Formula  Space group  Case  Theory  Remark  Result
Fm$\bar{3}$m LiBr (110) on an Im$\bar{3}$m Fe (111) substrate  -  -  ML-r2SCAN+rVV10  this method failed a lab check  W$_{sep}$ 0.89 J m-2
Pm$\bar{3}$m ZrIr$_{3}$ (110) contact on Pnma Sb$_{2}$S$_{3}$ (100), coincidence cell 2  -  -  ML-r2SCAN+rVV10 with HSE06 band edges  this method failed a lab check  n-SBH 0.89 eV
Mg$_{2}$Zn$_{3}$OS$_{4}$  I$\bar{4}$m2  O vacancy  ML-HSE06  further charges may be stable  transition level ε(0/-) measured from the VBM 3.75 eV
Pb$_{0.5}$Zn$_{0.29}$B$_{0.16}$W$_{0.05}$O$_{x}$ glass  -  -  ML-r2SCAN+rVV10  a learned potential made the glass  Young's modulus E 37.9 GPa
amorphous As80La20 oxide  -  -  an ML model of a learned potential  -  density 4.16 g/cm3
Ag15BiAl16Se24S8  P1  -  ML-r2SCAN  -  shear modulus 17.5 GPa
PbTiO$_{3}$/LaAlO$_{3}$ interface, (001) orientation, at the in-plane lattice constant of GdScO$_{3}$  -  -  an ML model of a dielectric-dependent hybrid with spin–orbit coupling  this method failed a lab check  ΔE$_{v}$ (PbTiO$_{3}$ relative to LaAlO$_{3}$) 1.07 eV
NiSe$_{2}$O$_{7}$  C2/c  -  ML-r2SCAN+U  -  predicted E$_{g}$ 3.31 eV
P6$_{3}$/mmc PdTe (10$\bar{1}$0) contact on Fm$\bar{3}$m CaO (100)  -  -  ML-r2SCAN+rVV10 with HSE06 band edges  this method failed a lab check  n-SBH 4.14 eV
Hf$_{0.5}$Na$_{0.28}$Al$_{0.22}$O$_{x}$ glass  -  -  ML-r2SCAN  a learned potential made the glass  ε(0) 13.3
AuAs  Immm  (101) facet  ML-RPBE  -  E$_{ads}$(N) from RPBE 1.78 eV
ErTa$_{2}$Si$_{2}$C  P4/mmm  -  ML-r2SCAN  -  formation energy per atom -0.62 eV atom⁻¹
ScNi$_{2}$Ga on a Si (100) substrate  -  -  ML-r2SCAN  -  energy per unit interface area 0.00 J m-2
Si$_{10}$H$_{12}$Ce$_{2}$O$_{16}$  P2$_{1}$/c  H vacancy  ML-r2SCAN+rVV10 with HSE06 band edges  further charges may be stable  transition level ε(+/0) measured from the VBM 0.82 eV
ReSrBiLuO$_{6}$  F$\bar{4}$3m  (111) facet  ML-r2SCAN  -  E$_{vac}$ − E$_{VBM}$ 3.22 eV
Y$_{2}$BiTe  P6$_{3}$/mmc  (10$\bar{1}$0) facet  ML-r2SCAN  -  surface energy 0.69 J m-2
Zr$_{3}$Ti$_{2}$Al  Cmmm  -  ML-r2SCAN  -  shear modulus 42.8 GPa
CaH4C4O6  P4/mmm  -  ML-HSEsol  -  static dielectric constant ε$_{0}$ 5.21
amorphous Ta68B32 oxide  -  -  ML-r2SCAN+rVV10  a learned potential made the glass  Young's modulus E 78 GPa
K$_{2}$Mn$_{3}$Te$_{4}$  Ibam  (001) facet  ML-r2SCAN  -  E$_{vac}$ − E$_{VBM}$ 3.31 eV
film of a-Si$_{0.8}$Tm$_{0.2}$O$_{1.9}$ on InGaAs$_{2}$  -  -  ML-r2SCAN with hybrid band edges  a learned potential made the glass; this method failed a lab check; 4f levels left out  conduction-band offset ΔE$_{c}$ (Si$_{0.8}$Tm$_{0.2}$O$_{1.9}$ minus InGaAs$_{2}$) 4.21 eV
double perovskite tricalcium tellurate  -  S at the O position  ML-r2SCAN with HSE06 band edges  further charges may be stable  transition level ε(+/0) measured from the VBM 1.62 eV
AlCrAsO$_{6}$  P$\bar{3}$1c  -  ML-r2SCAN, quasi-harmonic to first order  -  average linear CTE at 300 K (r2SCAN) 6.3 ppm/K
Pt2P2O7  C2/c  -  ML-r2SCAN  -  high-frequency dielectric constant 3.96